Machine-learning estimates, not calculations

Formula, Symmetry, Case, Method, Remark, Result
α-Al2O3, -, "Mg at an Al site next to an extra, interstitial Ni atom", ML-HSE06, shallow levels aren't counted, depth of the +1/0 level below the CBM 4.79 eV
bixbyite In2O3, Ia-3, nearest-neighbor pair of a Zn_In substitution and Cd replacing an In atom, ML-estimated HSE06, shallow levels aren't counted, charge transition level (-1/-2) below the conduction band minimum 1.14 eV
alpha-quartz SiO2, -, Ca_Si-V_O complex, ML-predicted HSE06, shallow levels aren't counted, +1/0 level below the conduction band minimum 5.69 eV
ferroelectric orthorhombic HfO2, -, Ti-on-Hf substitution immediately neighbouring the W_Hf substitutional defect, ML-predicted HSE06, shallow levels aren't counted, -4/-5 thermodynamic level below the CBM 0.48 eV